Surrogate-model predictions

C2/m NbTe2 (20-1) deposited on I4/mmm WSi2 (001) | ML-estimated r2SCAN+rVV10 | work of separation (WoS): 1.01 J m-2
Pa-3 RuSe2 (100) deposited on P-43n Ag3PO4 (100) | ML-estimated r2SCAN+rVV10 | work of separation (WoS): 1.34 J m-2
P63/mmc Zr (10-11) deposited on P63/mmc Co (0001) | ML-estimated r2SCAN+rVV10 | work of separation (WoS): 4.34 J m-2
Fd-3m Bi2Ir2O7 (100) deposited on Pca21 HfO2 (100) | ML-estimated r2SCAN+rVV10 (remark: this method failed a lab check: work of separation) | work of separation (WoS): 1.43 J m-2